- SiVF₄ in #31: ML-r2SCAN+U c-axis hole effective mass 17 m_e
- Mg₃BiO₃Br₃ in #62: ML-r²SCAN c-axis hole effective mass 7 m_e
- Np₄ScTi₄Fe₃O₂₄ in #163: ML-r2SCAN+U c-axis hole effective mass 13 m_e
- Ba₂Sb₂O₅ in #62: ML-r²SCAN c-axis hole effective mass 1.3 m_e
- KLiGe2 in Cmmm: ML-r²SCAN c-axis hole effective mass 0.5 m_e
- HgMnO3 in R-3: ML-r2SCAN+U c-axis hole effective mass 1.9 m_e
- NaLiO in #129: ML-r²SCAN c-axis hole effective mass 6 m_e
- InTaOF₂Cl₂ in #5: ML-r2SCAN+rVV10 c-axis hole effective mass 0.5 m_e